| Crystal | Symmetry | Method | Result |
|---|---|---|---|
| SbBaCoO5 | P2_1/c | ML-r²SCAN+U | hole effective mass 7 m_e |
| NiTa2Rh2CuMg2 | R3m | ML-DFT-r2SCAN | predicted energy band gap 0.0 eV |
| SrMn (10-10) | P6_3/mmc | ML-DFT-r2SCAN | workfunction 2.5 eV |
| C4H2N2NiO5S | P2_1 | ML-DFT-HSE06 | predicted energy band gap 3.9 eV |
| SrCr8Au4 | I4/mmm | ML-DFT-r2SCAN | incompressibility 89 GPa |
| ZnSe(001) covered by Sc5Pb3 | - | ML-DFT-r2SCAN | specific interface energy γ_i -1.1 J/m^2 |
| BaSiSe3 | P2_1/c | ML-r²SCAN+rVV10 | predicted energy band gap 2.6 eV |
| K2RbNa6H6Br3 | Cmcm | ML-r²SCAN+rVV10 | formation enthalpy -0.8 eV per atom |